Surrogate-model predictions

Task: estimate the ML-r2SCAN+rVV10 result for an I4/mcm Ta$_2$Ni (211)/P-6m2 ZrTe (11-20) stack.
Answer: work of separation 2.87 J/m²

Q: What does ML-r2SCAN+rVV10 give for a P6$_3$/mmc Os (10-11)/R-3m KSmS$_2$ (10-11) stack (remark: this method failed a lab check: work of separation)?
A: The work of separation is 1.46 J/m².

Task: estimate the ML-r2SCAN+rVV10 result for Pbcn W2C(101) on R3m ZrCl2(0001) (remark: this method failed a lab check: work of separation).
Answer: work of separation 0.48 J/m²

Task: estimate the ML-r2SCAN+rVV10 result for P21 Te2O5(10-1) on R-3c FeBO3(0001).
Answer: work of separation 1.16 J/m²

Q: What does ML-r2SCAN+rVV10 give for P-3m1 TiSe2(0001) on Cmm2 V2MoO8(010) (remark: this method failed a lab check: work of separation)?
A: The work of separation is 0.29 J/m².

Q: What does ML-r2SCAN+rVV10 give for R-3m GeSb2Te4(0001) on I-42d CuGaS2(110)?
A: The work of separation is 0.29 J/m².

Q: What does ML-r2SCAN+rVV10 give for a Pm-3n V$_3$Sb (110)/Cmcm TiSi$_2$ (021) stack?
A: The work of separation is 4.82 J/m².

Task: estimate the ML-r2SCAN+rVV10 result for an Im-3m Fe (110)/C2/c ZrMo$_2$O$_8$ (20-1) stack (remark: this method failed a lab check: work of separation).
Answer: work of separation 2 J/m²

Q: What does ML-r2SCAN+rVV10 give for a P-62m Pd$_2$Ge (11-21)/Pnna BiNbO$_4$ (010) stack (remark: this method failed a lab check: work of separation)?
A: The work of separation is 0.94 J/m².

Q: What does ML-r2SCAN+rVV10 give for a Fd-3m Ge (100)/F-43m CdS (110) stack?
A: The work of separation is 1.01 J/m².

Q: What does ML-r2SCAN+rVV10 give for an I4$_1$/amd BaCu$_2$O$_2$ (100)/P6$_3$/mmc WSe$_2$ (0001) stack?
A: The work of separation is 0.57 J/m².

Task: estimate the ML-r2SCAN+rVV10 result for the B-terminated MgB$_2$ (0001)–Li (110) interface (remark: this method has passed no lab check, and failed one on pairs that react).
Answer: work of separation 4.25 J/m²